These calculated values have been blurred a little, so none is exact

ZB GaAs, Vac_As-Zn_Ga pair / approximate HSE06 (remark: v_As can rearrange into a lower defect) / E_bind for Zn_Ga^{-} + Vac_As^{3+} ⇌ (Zn_Ga-Vac_As)^{2+} (> 0 is attractive) 1.18 eV
TaN (P-6m2), In migration by the vacancy mechanism, WC-type, on Ta's site, paired with a vacancy of Ta / approximate r2SCAN / migration energy barrier Em parallel to the (0 0 1) plane 4.61 eV
tetragonal rutile SnO2, N_O-Al_Sn pair / approximate HSE06 (remark: the host may rearrange around Al_Sn–N_O(0)) / E_bind for neutral defects (> 0 is attractive) 0.68 eV
sinoite (Si2N2O), N_O-Al_Si pair / approximate HSE06 / E_bind for neutral defects (> 0 is attractive) 0.34 eV